Surrogate-model predictions

Crystal  Functional  Remark  Work of separation [J/m^2]
Fm-3m Rh(100) on I4/mcm Ba3TiS5(001)  surrogate r2SCAN+rVV10  this method failed a lab check: work of separation  1.65